Estimated by a model fitted to DFT

tetragonal PdHg(111) deposited on orthorhombic ZrPtGe(100); surrogate r²SCAN+rVV10; interfacial work of separation: 3.63 J/m2
I41/amd YSi2(101) on R3m BaTiO3(11-20); surrogate r²SCAN+rVV10 (remark: this method failed a lab check: work of separation); interfacial work of separation: 1.18 J/m2
cubic CoSi(110) deposited on orthorhombic Pd$_{3}$S(001); surrogate r²SCAN+rVV10; interfacial work of separation: 3.12 J/m2
tetragonal Ba$_{2}$PbO$_{4}$(112) deposited on orthorhombic GeSe(100); surrogate r²SCAN+rVV10; interfacial work of separation: 1.01 J/m2
TiSi$_{2}$(001) [Cmcm] deposited on cubic Cu$_{3}$Au(110); surrogate r²SCAN+rVV10; interfacial work of separation: 2.78 J/m2
cubic HfRu(100) deposited on CsCl-type YbIn(111); surrogate r²SCAN+rVV10; interfacial work of separation: 3.81 J/m2
rhombohedral Ni$_{3}$Se$_{2}$(10$\bar{1}$1) deposited on cubic AlAs(110); surrogate r²SCAN+rVV10 (remark: this method failed a lab check: work of separation); interfacial work of separation: 0.75 J/m2
orthorhombic NiGe(001) deposited on hexagonal Mo$_{2}$GaC(10$\bar{1}$2); surrogate r²SCAN+rVV10; interfacial work of separation: 2.7 J/m2
fcc Cu(100) deposited on γ-Li$_{3}$PO$_{4}$(100); surrogate r²SCAN+rVV10 (remark: this method failed a lab check: work of separation); interfacial work of separation: 0.58 J/m2
α-Al(100) deposited on orthorhombic BiInO$_{3}$(110); surrogate r²SCAN+rVV10 (remark: this method failed a lab check: work of separation); interfacial work of separation: 1.06 J/m2
P63/mmc AuSn(10-10) on P42/m La2Pd2O5(100); surrogate r²SCAN+rVV10 (remark: this method failed a lab check: work of separation); interfacial work of separation: 1.03 J/m2
Ni(111)/Al-terminated Ti$_{2}$AlN(0001) (211 MAX type) interface; surrogate r²SCAN+rVV10 (remark: this method has passed no lab check, and failed one on pairs that react); interfacial work of separation: 4.45 J/m2